Q: What does ML-r2SCAN give for the (10-10) surface of HgZn5O6 (P31m) (from the bulk band edges)?
A: The VBM depth below vacuum is 5.99 eV.

Q: What does ML-r²SCAN+rVV10 with HSE06 band edges give for hexagonal MgB<sub>2</sub>(10-10) deposited on trigonal Pd<sub>3</sub>P<sub>2</sub>S<sub>8</sub>(0001) (remark: this method failed a lab check)?
A: The n-SBH is 0.73 eV.

Task: estimate the ML-HSE06 + spin-orbit coupling result for Zn0.375Cd0.625Se/InAs0.875Sb0.125 on GaSb(001) (remark: this method failed a lab check).
Answer: VBM of Zn<sub>0.375</sub>Cd<sub>0.625</sub>Se relative to InAs<sub>0.875</sub>Sb<sub>0.125</sub> -0.84 eV

Task: estimate the ML-r²SCAN+U result for TiV<sub>2</sub>O<sub>6</sub> (P2<sub>1</sub>).
Answer: compression modulus 222 GPa